We used a machine-learned model to estimate what the named method would give for every value below; these are not calculations or measurements. Some random noise has been added.

This section concerns a single H interstitial in the interfacial region of Ta5Si3/Si(111) (remark: an idealized interface), whose segregation energy (dopant energy at the best interface site minus that inside the semiconductor) in ML-predicted r2SCAN is about -1.5 eV.
Method: ML-predicted r2SCAN; property: segregation energy (energy change on moving the dopant from inside the semiconductor to its most stable interface site); structure: the Ni3Ge (Cu3Au type)/Si(110) heterointerface hosting a substitutional Se atom (remark: an idealized interface); value: about -1.8 eV.
In the case of a complex of interstitial Na and Zr at a site normally held by Hf at nearest-neighbour separation in monoclinic HfO2 (remark: all defects neutral), the defect-pair binding energy from ML-predicted HSE06 is 1.3 eV.
The value we adopt for the ML-predicted r2SCAN+rVV10 work of separation of NiAl(110) on Si-ended CoSi(111) (FeSi structure) with Cl at a coverage of 0.18 ML between them (remark: this method has passed no lab check, and failed one on pairs that react) is about 1.3 J/m².
